Learned estimates of DFT results for possibly hypothetical materials (not simulated directly)

Task: estimate the ML-r²SCAN shifted to the HSE06 gap result for AgSr3BiO6 in C2/c.
Answer: maximum theoretical PV efficiency for a 0.5-micrometer-thick absorber (direct absorption only) 4.7 %

Q: What does ML-r²SCAN+rVV10 and r²SCAN give for Ca2ZnSbP in Cmc21?
A: The integrated IR intensity (strongest peak) is 556 km/mol.

Q: What does ML-DFT-r2SCAN give for Y5BiSe4 in I4/m?
A: The interband imaginary permittivity ε″ at 0.75 eV is 12.8.

Q: What does ML-DFT-r2SCAN give for Ca3SrMg4F16 in Cm (at 300 K)?
A: The median free path ℓ of the phonons that carry heat is 4.8 nm.

Q: What does ML-r²SCAN+rVV10 give for Hf5C4Cl2 in Pmma?
A: The speed of longitudinal sound waves is 4.16 km/s.

Q: What does ML-DFT-r2SCAN give for SrIr2Si in R-3m?
A: The ρ_0λ along the best axis is 16.6 ×10⁻¹⁶ Ω m².

Task: estimate the ML-r²SCAN+U+rVV10 result for Cs2CoI4 in Pnma.
Answer: VB1–VB2 splitting in the spin channel of the VBM 0.000 eV

Q: What does ML-DFT-r2SCAN give for KCdPN2O6 in R3?
A: The modulus of elasticity in tension is 42.2 GPa.

Task: estimate the ML-DFT-HSE06 result for Rb3Ta3Si2Te13 in P-62m.
Answer: estimated smallest direct gap including spin–orbit coupling (SOC) 0.88 eV

Task: estimate the ML-DFT-r2SCAN result for Mn3Al4VFe8 in Pn-3.
Answer: bulk modulus (K) 132 GPa

Task: estimate the ML-DFT-r2SCAN result for Hf4FeCu3 in I4/mmm.
Answer: DOS at the Fermi level (SOC included) 0.67 per eV per atom

Q: What does ML-r²SCAN+rVV10 give for the (01-12) TlYTe2 surface in R-3m (from the bulk band edges)?
A: The conduction band minimum below the vacuum level is 3.49 eV.

Q: What does ML-r²SCAN+rVV10 give for Ba12H11NO2S in P-1?
A: The splitting between the lowest and second-lowest conduction bands is 0.11 eV.

Task: estimate the ML-DFT-r2SCAN result for W3MoC4 in Fmm2.
Answer: magnetization 0.012 T

Q: What does ML-r²SCAN with HSE06's shift give for amorphous Si82Ca11Al7 oxide (remark: a learned potential made the glass; this method failed a lab check)?
A: The index of refraction at 633 nm is 1.507.

Task: estimate the ML-r²SCAN+rVV10 shifted to the HSE06 gap result for C10H8F2O5 in Ima2.
Answer: refractive index extrapolated to infinite wavelength 1.68